Machine-learning estimates, not calculations

bulk hexagonal BN, N interstitial with Sr on the B sublattice as its nearest neighbour by estimated HSE06 => complex binding energy with E_F at the conduction band's bottom -0.44 eV
cubic Y2O3, As on Y's site next to Hf on Y's site by ML-predicted HSE06 => energy lowering upon pairing, As_Y(-3) + Hf_Y(0) → As_Y–Hf_Y(-3) 1.26 eV
θ-Al2O3 in C2/m, Zr on the Al sublattice with the Ga_Al substitutional defect as its nearest neighbour by estimated HSE06 => charge-neutral pair binding energy 0.06 eV
wurtzite AlN, arsenic atom occupying an aluminum site next to magnesium replacing an aluminum atom by ML-HSE06 => neutral binding energy 3.11 eV
TiO2 in I41/amd, H in interstitial configuration in charge state -1, anatase by estimated r2SCAN => energy barrier for diffusion (excluding formation) 0.79 eV
wurtzite GaN in P63mc, Nb substituting for Ga paired with Sn at a Ga site by ML-estimated HSE06 => complex binding energy, Nb_Ga(+1) + Sn_Ga(+1) → Nb_Ga–Sn_Ga(+2) -0.36 eV
β-Ga2O3, Si on the Ga sublattice as a nearest neighbour of Ca on the Ga sublattice by ML-estimated HSE06 => association energy for Ca_Ga(-1) + Si_Ga(+1) → Ca_Ga–Si_Ga(0) 0.56 eV
In2O3 in Ia-3, interstitial Mo atoms in charge state +4, bixbyite by ML-estimated HSE06 => hopping barrier for long-range diffusion 1.66 eV
β-Si3N4 in P63/m, complex of substitutional Hf on the Si sublattice and a V_Si vacancy by estimated HSE06 => binding energy when E_F lies at the conduction band's bottom -0.36 eV
4H-SiC, complex of Bi in place of one Si atom and I on the Si site by surrogate HSE06 => binding energy (positive if they attract) (Fermi level at mid-gap) -0.16 eV
tungstenite (WS2) in P63/mmc, In-on-W substitution as a nearest neighbour of the Mo-on-W substitution by ML-HSE06 => binding energy associated with In_W(-1) + Mo_W(0) → In_W–Mo_W(-1) -0.15 eV
diamond, sulfur in place of one carbon atom beside bismuth in place of one carbon atom by ML-HSE06 => neutral-state association energy 2.62 eV
wurtzite ZnO, Ni_i interstitial beside chlorine at an oxygen site by estimated HSE06 => binding energy for E_F pinned at the valence band's top -1.14 eV
monoclinic ZrO2 in P21/c, In_Zr-Y_Zr complex by ML-predicted HSE06 => complex binding energy with E_F at the conduction band's bottom -0.12 eV
hexagonal La2O3 in P-3m1, one Si atom in place of a host La atom and one Ca atom in place of a host La atom on neighbouring sites by ML-estimated HSE06 (remark: shallow levels aren't counted) => transition level above valence band (0/-2) 4.76 eV
o-HfO2 in Pca21, cobalt interstitial paired with a Li_i interstitial by ML-predicted HSE06 => binding energy for Co_i(+3) + Li_i(+1) → Co_i–Li_i(+4) -0.28 eV